Neural-network predictions for known or invented materials.

At the ML-r²SCAN+U level, Ba2Ni2ClF7 [#11] shows an estimated band gap of 4.62 eV.
According to ML-DFT-r2SCAN, Mn8ZnFe2Pd3W2 [#62] has an estimated band gap of 0.00 eV.
At the ML-DFT-r2SCAN level, Hf6Mg3InGaN5 [#36] shows an estimated band gap of 0.00 eV.
At the ML-DFT-r2SCAN level, BaZnGaAg5 [P-6] shows an estimated band gap of 0.00 eV.